Machine-learning estimates, not calculations

formula  system  method  result
monoclinic HfO2  substitutional Ta impurity at the Hf site adjacent to a substitutional B impurity at the Hf site  surrogate HSE06  pair binding energy for (B_Hf–Ta_Hf)^{3-} formed from B_Hf^{2-} + Ta_Hf^{-} (energy cost of separating the pair) 0.22 eV
4H-SiC  Fe interstitial adjacent to a Cu interstitial  ML-estimated HSE06  pair binding energy for EF at the CBM (energy cost of separating the pair) 0.7 eV
β-Ga2O3  substitutional Nb impurity at the Ga site adjacent to a substitutional Ca impurity at the Ga site  ML-estimated HSE06  pair binding energy for (Ca_Ga–Nb_Ga)^{2+} formed from Ca_Ga^{0} + Nb_Ga^{2+} (energy cost of separating the pair) 0.5 eV
baddeleyite (ZrO2)  Co interstitial adjacent to a Be interstitial  ML-estimated HSE06  pair binding energy for (Be_i–Co_i)^{3-} formed from Be_i^{2-} + Co_i^{-} (energy cost of separating the pair) 0.43 eV
α-GaN  substitutional O impurity at the N site adjacent to a substitutional Ag impurity at the Ga site  ML-HSE06  pair binding energy for (Ag_Ga–O_N)^{-} formed from Ag_Ga^{2-} + O_N^{+} (energy cost of separating the pair) 1.64 eV
alpha-quartz SiO2  substitutional Sr impurity at the Si site adjacent to a substitutional Sn impurity at the Si site  estimated HSE06  pair binding energy for neutral defects (energy cost of separating the pair) 0.81 eV